Machine-learning estimates for materials that may not exist

| compound | space group | theory | result |
|---|---|---|---|
| BaAl2P2O7 | R32 | ML-r2SCAN | highest longitudinal piezoelectric charge constant d 4.7 pC/N |
| V3O6(AsO4) | P-4m2 | ML-HSE06 | double refraction 0.402 |
| KYVCl6 | P-31c | ML-r²SCAN+U+rVV10 | paramagnetic Curie–Weiss temperature 4 K |
| Sr2In2NiPd3Rh | Imm2, No. 44 | ML-r2SCAN | real relative permittivity (n² − k²) at 633 nm -6.4 |